Estimated by a model fitted to DFT

formula; symmetry; case; theory; remark; result
corundum (Al2O3); -; complex formed by a bromine dopant on an oxygen site and an iron dopant on an aluminum site (Br_{O}–Fe_{Al}); ML-predicted HSE; shallow levels aren't counted; (+/2+) defect level below the bottom of the conduction band 7.3 eV
4H-SiC; P63mc, No. 186; complex formed by a titanium dopant on a silicon site and a vanadium dopant on a silicon site; ML-HSE; shallow levels aren't counted; (0/+) defect level below the bottom of the conduction band 2.08 eV
monoclinic HfO2; -; complex formed by a carbon dopant on a hafnium site and an indium dopant on a hafnium site (C_{Hf}–In_{Hf}); ML-estimated HSE; shallow levels aren't counted; (0/+) defect level below the bottom of the conduction band 4.91 eV